Machine-learning estimates for possibly hypothetical materials (not simulated directly).

[ML-r2SCAN+U] orthorhombic MoBi2O6 [Pmn2_1, orthorhombic]: modulus of elasticity in shear = 38.2 GPa
[ML-r2SCAN+rVV10] monoclinic Zr3BiTe [P2_1/m, monoclinic]: modulus of elasticity in shear = 39.6 GPa
[ML-DFT (r2SCAN)] orthorhombic Ba4Zn12PdRu [C222, orthorhombic]: modulus of elasticity in shear = 17.0 GPa
[ML-DFT (r2SCAN)] orthorhombic ZrMn2Al6Ge4 [Immm, orthorhombic]: modulus of elasticity in shear = 73 GPa